These calculated values have been blurred a little, so none is exact

F on the O sublattice as a nearest neighbour of the Hf monovacancy in hafnon, HfSiO4 was studied in approximate HSE06, where its reaction energy gain for F_O(+1) + v_Hf(-2) → F_O–v_Hf(-1) equals 1.97 eV.
In on Si's site next to interstitial Fe in diamond cubic Si (space group Fd-3m) was studied in approximate HSE06, where its stabilization energy of the pair in In_Si(-1) + Fe_i(+1) → In_Si–Fe_i(0) equals 0.3 eV.
Be on Al's site next to Zn on Al's site in wurtzite AlN was studied in approximate HSE06, where its neutral complex dissociation energy equals -0.35 eV.
One H atom in an interstitial position as a nearest neighbour of interstitial H in zinc-blende GaSb was studied in approximate HSE06, where its pair binding energy for a Fermi level at the valence band's top equals 0.79 eV.
Within approximate HSE06, the Mg_Hf-Zr_Hf pair in ferroelectric orthorhombic HfO2 (remark: the host may rearrange around Mg_Hf(0)) is found to have a binding energy (positive if they attract) (between neutral defects) of 1.22 eV.
Within approximate HSE06, one Hf atom in place of a host Ga atom with substitutional S on the O site as its nearest neighbour in β-Ga2O3 (space group C2/m) is found to have a neutral binding energy of -0.9 eV.
Substitutional La on the Sr sublattice paired with Na replacing a Sr atom in tetragonal SrTiO3 (space group I4/mcm) was studied in approximate HSE06 (remark: sensitive to the host's soft mode; the perfect host can distort, which the reference lacks), where its Fermi-level-dependent binding energy at the host's own trapped hole's level equals -0.04 eV.
Within approximate HSE06, a nearest-neighbor pair of Sn in place of one Ge atom and N replacing a Ge atom in germanium is found to have a neutral complex dissociation energy of 0.34 eV.
Within approximate HSE06, substitutional Hf on the La site and the N_O substitutional defect side by side in hexagonal La2O3 (remark: the host may rearrange around N_O(+2)) is found to have an energy released by the reaction Hf_La(+1) + N_O(+2) → Hf_La–N_O(+3) of 0.62 eV.
Within approximate HSE06, Al on Ge's site next to N on O's site in rutile GeO2 is found to have a complex binding energy, Al_Ge(-1) + N_O(0) → Al_Ge–N_O(-1) of -0.34 eV.
Within approximate HSE06, a nearest-neighbor pair of a vacant B site and substitutional Si on the B sublattice in bulk hexagonal BN (remark: v_B can rearrange into a lower defect) is found to have an energy lowering upon pairing, Si_B(0) + v_B(-2) → Si_B–v_B(-2) of 2.55 eV.
Within approximate HSE06, Cl on Te's site next to a vacancy of Te in zinc-blende ZnTe (remark: v_Te can rearrange into a lower defect) is found to have an equilibrium binding energy at the valence band's top of -0.39 eV.
A single As atom replacing Si immediately neighbouring one Mg atom in place of a host Si atom in α-quartz SiO2 was studied in approximate HSE06, where its binding energy associated with As_Si(+1) + Mg_Si(-1) → As_Si–Mg_Si(0) equals 1.76 eV.
Silver on the cadmium site next to a hydrogen atom at an interstitial site in zinc-blende CdTe (space group F-43m) was studied in approximate HSE06, where its binding energy (positive if they attract) (between neutral defects) equals 2.11 eV.
Within approximate HSE06, a Hf_Y substitution next to a N atom occupying an O site in bixbyite Y2O3 is found to have an energy gain upon Hf_Y(+1) + N_O(0) → Hf_Y–N_O(+1) of 0.55 eV.
The Al_Ti-V_O complex in anatase TiO2 (space group I41/amd) was studied in approximate HSE06, where its equilibrium binding energy at mid-gap equals 0.33 eV.
A single Sc atom replacing Zr with the Ta-on-Zr substitution as its nearest neighbour in monoclinic ZrO2 was studied in approximate HSE06, where its binding energy when E_F lies at mid-gap equals 0.29 eV.
The 1NN complex of a single Mg atom replacing Zn with an empty Zn lattice site in wurtzite ZnO was studied in approximate HSE06, where its fixed-charge binding energy (q = 0) equals 0.14 eV.
The oxygen vacancy beside substitutional nitrogen on the oxygen sublattice in B1 MgO was studied in approximate HSE06, where its binding energy (positive if they attract) (N_O(-1) + v_O(0) → N_O–v_O(-1)) equals -0.18 eV.
Sn substituting for Ga and B on the Ga sublattice on neighbouring sites in zinc-blende GaAs (space group F-43m) was studied in approximate HSE06, where its complex binding energy with E_F at the valence band's top equals 0.21 eV.
Within approximate HSE06, Si on Al's site next to a vacancy of La in rhombohedral LaAlO3 is found to have a fixed-charge binding energy for Si_Al(+1) + v_La(-3) → Si_Al–v_La(-2) of 0.11 eV.
The W_Hf-O_i complex in Hf0.5Zr0.5O2 in hafnia's polar orthorhombic form, with Hf and Zr in alternate (001) planes was studied in approximate HSE06, where its binding energy (positive if they attract) (between neutral defects) equals 3.7 eV.
Silicon at a scandium site paired with a Zr_Sc substitution in C-type Sc2O3 was studied in approximate HSE06, where its fixed-charge binding energy (q = -2) equals -0.34 eV.
Within approximate HSE06, the Be_C-N_C complex in diamond is found to have an equilibrium binding energy at mid-gap of 4.65 eV.